Properties predicted by machine learning for real and hypothetical materials (not simulated directly)

crystal & space group & theory & electron-polaron binding energy Eb [meV] \\
\hline
K2Se2O7 & Immm & ML-DFT-r2SCAN & 162 \\